Machine-learning estimates, not calculations

| crystal | functional | ideal work of separation [J m-2] |
|---|---|---|
| P-43m Cu3TaSe4(110) on Pnma SrTa2O6(001) | surrogate r2SCAN+rVV10 | 0.6 |
| cubic LaH₂ (111)/fcc Pd (100) interface | surrogate r2SCAN+rVV10 | 3.5 |